Estimated by a model fitted to DFT

Task: estimate the surrogate r2SCAN+rVV10 result for monoclinic Pt$_{3}$Si (110) grown on hexagonal TaSi$_{2}$ (10$\bar{1}$1).
Answer: work of separation per unit area 3.73 J/m2